A fitted model's guesses for known or invented materials (not first-principles results).

Task: estimate the ML-r2SCAN with HSE06 band edges result for phosphorus at the silicon position (P_Si) in titanite-type CaAlSiO₄F (remark: further charges may be stable).
Answer: Ec − ε(+1/0) 1.3 eV

Q: What does ML-DFT-HSE06 give for Si on Al's site in BaGaAlTe4 [P4/nbm] (remark: further charges may be stable)?
A: The Ec − ε(+1/0) is 0.1 eV.

Q: What does ML-DFT-HSE06 give for thulium at the zinc position (Tm_Zn) in trigonal CaZn₂Sb₂ [P3̄m1] (remark: further charges may be stable; 4f levels left out)?
A: The Ec − ε(+1/0) is 0.0 eV.

Task: estimate the ML-r2SCAN with HSE06 band edges result for nitrogen at the oxygen position (N_O) in trigonal Cu₂GaAlO₄ [P3̄m1] (remark: further charges may be stable).
Answer: Ec − ε(+1/0) 3.1 eV

Q: What does ML-r2SCAN with HSE06 band edges give for F on O's site in Ca3La6MgZn2O15 [I-4] (remark: further charges may be stable)?
A: The Ec − ε(+1/0) is 0.2 eV.

Task: estimate the ML-DD-RSH-CAM result for Sn on In's site in Ag2InAlO4 [P-3m1] (remark: further charges may be stable).
Answer: Ec − ε(+1/0) 0.2 eV

Task: estimate the ML-r2SCAN with HSE06 band edges result for Br on O's site in Ga(IO3)3 [P63] (remark: further charges may be stable).
Answer: Ec − ε(+1/0) 1.9 eV

Task: estimate the ML-r2SCAN with HSE06 band edges result for iodine at the tellurium position (I_Te) in tetragonal Sr₂TeF₂ [I4/mmm] (remark: further charges may be stable).
Answer: Ec − ε(+1/0) 0.2 eV